Surrogate-model predictions

[estimated r2SCAN+rVV10] F-43m AlP(110) on P21/c Ca3WO6(001): work per unit area to separate the interface into two free surfaces = 1.67 J m-2
[estimated r2SCAN+rVV10] cubic iron(110)/cubic scandium antimonide (100): work per unit area to separate the interface into two free surfaces = 2.37 J m-2
[estimated r2SCAN+rVV10] cubic scandium nitride (100)/cubic cobalt(II) oxide (100): work per unit area to separate the interface into two free surfaces = 1.27 J m-2
[estimated r2SCAN+rVV10] CrB-type nickel monoboride (110)/cubic gallium antimonide (110) (remark: this method failed a lab check: work of separation): work per unit area to separate the interface into two free surfaces = 1.66 J m-2